Estimates, from a fitted model

For each compound: ML-estimated lattice constant c [Å]; ML-estimated thermal conductivity [W/(m K)]; ML-estimated highest optical phonon frequency [cm⁻¹]
magnesium nickel phosphide (Mg3.65Ni10.35P7) (P-6), 3.405 7.9 414